Machine-learning estimates, not calculations

1. Cmcm Fe3Al2Si4(021) deposited on Cc Cu2SiSe3(010): ML-predicted r2SCAN+rVV10 (remark: this method failed a lab check: work of separation) ideal work of separation 1.55 J/m^2
2. P63/mmc Zr(10-11) deposited on Pnnm FeSe2(001): ML-predicted r2SCAN+rVV10 (remark: this method failed a lab check: work of separation) ideal work of separation 3.5 J/m^2
3. Im-3m W(111) deposited on R-3m TlBiTe2(0001): ML-predicted r2SCAN+rVV10 (remark: this method failed a lab check: work of separation) ideal work of separation 1.51 J/m^2
4. F-43m CdSe(111)A deposited on F-43m AlSb(111)B: ML-predicted r2SCAN+rVV10 ideal work of separation 1.44 J/m^2